| crystal | symmetry | case | theory | surface energy [J m-2] |
|---|---|---|---|---|
| BaCu3SbO5 | P222_1, No. 17 | (110) surface | ML-r2SCAN meta-GGA | 0.61 |